{"formula": "Ac17Bi6ScO36", "sg": "P1", "case": "(011) surface", "xc": "ML-r2SCAN meta-GGA", "surface energy [J/m2]": 0.71}
{"formula": "Sr4IrO6", "sg": "R-3c", "case": "(11-20) surface", "xc": "ML-r2SCAN+rVV10", "surface energy [J/m2]": 1.07}
{"formula": "Ti₇HgTeS₈", "sg": "P-62m, hexagonal", "case": "(10-10) face", "xc": "ML-r2SCAN+rVV10", "surface energy [J/m2]": 0.96}
{"formula": "AcMoN₃", "sg": "P4mm, tetragonal", "case": "(211) face", "xc": "ML-r2SCAN meta-GGA", "surface energy [J/m2]": 1.18}